Learned estimates of DFT results.

ML-G0W0 with spin-orbit coupling run on Ba3Al2O6 (I4/mmm) finished: predicted bandgap energy = 3.69 eV
ML-hybrid DFT (HSE06) run on Pb5Ti4Mn(BO3)10 (R-3) finished: predicted bandgap energy = 3.01 eV
ML-hybrid DFT (HSE06) run on SrPtRuO6 (P312) finished: predicted bandgap energy = 0.51 eV
ML-hybrid DFT (HSE06) run on KSn(CO3)2 (R-3) finished: predicted bandgap energy = 1.61 eV
ML-hybrid DFT (HSE06) run on AgMgRhF6 (P-31c) finished: predicted bandgap energy = 4.03 eV
ML-hybrid DFT (HSE06) run on LaZrGe (P63/mmc) finished: predicted bandgap energy = 0.00 eV
ML-hybrid DFT (HSE06) run on Rb3MnCu2Ge4S10 (C2/m) finished: predicted bandgap energy = 0.79 eV
ML-DD-r2SCANH with spin-orbit coupling run on sodium zinc antimonide (NaZnSb) (Pbca) finished: predicted bandgap energy = 0.82 eV